Rb3Ba3Li5Ag3F17 (Pnma) by ML-r2SCAN meta-GGA → hole mass 16 m_e
Tl2USnSe4 (P2/m) by ML-r2SCAN+rVV10 → hole mass 0.8 m_e
NaUBr6 (P-31m) by ML-r2SCAN+rVV10 → hole mass 7 m_e
MgScAlS4 (Imma) by ML-r2SCAN meta-GGA → hole mass 1.0 m_e
Al4Ga3BN8 (R-3m) by an ML model of a calculation of effective masses (r2SCAN on HSE06's structure, without spin-orbit coupling) → mean hole mass 1.0 mₑ
PbSiC2 (P3m1) by ML-r2SCAN meta-GGA → hole mass 0.7 m_e
K2Cu(CO3)2·3H2O (P21/c) by ML-r2SCAN+rVV10 → hole mass 20 m_e
Rb2SiOSe2 (C2/m) by ML-r2SCAN+rVV10 → hole mass 3.1 m_e
Li21Ag3Rh8F48 (C2/m) by ML-r2SCAN meta-GGA → hole mass 24 m_e
GaCrWO6 (P-31c) by ML-r2SCAN+U → hole mass 6 m_e
Ni3Ag6P9F43 (P-42_1m) by ML-r2SCAN+U → hole mass 14 m_e
Ca3SrSi2 (Pmc2_1) by ML-r2SCAN meta-GGA → hole mass 0.6 m_e
Cs2UO2Cl4 (C2/m) by ML-r2SCAN+rVV10 → hole mass 6 m_e
Na2TiCl6 (Fm-3m) by ML-r2SCAN+rVV10 → hole mass 1.6 m_e
CsAcZnO3 (P21/m) by ML-r2SCAN meta-GGA → hole mass 4 m_e
CsLiAl4Sb2Te4 (C2) by ML-r2SCAN+rVV10, averaged at 300 K → mean hole mass 0.8 mₑ
YI3F12 (C2/m) by ML-r2SCAN meta-GGA → hole mass 8 m_e
CuAlTeS (I2_12_12_1) by ML-r2SCAN+rVV10 → hole mass 0.8 m_e
CuAl2Cl8 (P2_1/c) by ML-r2SCAN+U+rVV10 → hole mass 12 m_e
CoSi64 (R-3m) by ML-r2SCAN, averaged at 300 K, over all directions → mean hole mass 0.5 mₑ
Y2Br3 (C2/m) by ML-r2SCAN+rVV10 → hole mass 6 m_e
MgBi2GeN4 (I-42m) by an ML model of a calculation of effective masses (r2SCAN on HSE06's structure, without spin-orbit coupling) → mean hole mass 0.8 mₑ
Fr2SnCdO4 (P2/m) by ML-r2SCAN meta-GGA → hole mass 1.7 m_e
CsRb2KI4 (Cc) by ML-r2SCAN+rVV10 → hole mass 4 m_e
PdSb2S4 (P2_1/c) by ML-r2SCAN+rVV10 → hole mass 0.8 m_e
Cu3BeMn4O12 (Im-3) by ML-r2SCAN+U → hole mass 2.3 m_e
ZnBeIn4S8 (C2/c) by ML-r2SCAN meta-GGA → hole mass 1.4 m_e
Sn2P4O13 (P-1) by ML-r2SCAN+rVV10 → hole mass 5 m_e
BiGaO3 (Pcca) by ML-r2SCAN+rVV10, without spin-orbit coupling, averaged at 300 K, over all directions → mean hole mass 1.4 mₑ
Ge(NH3)2F4 (P2_1/c) by ML-r2SCAN+rVV10 → hole mass 8 m_e
Hf3GeO8 (P-43m) by ML-r2SCAN+rVV10, without spin-orbit coupling, averaged at 300 K, over all directions → mean hole mass 4 mₑ
AlVS4 (I-4) by ML-r2SCAN meta-GGA → hole mass 1.8 m_e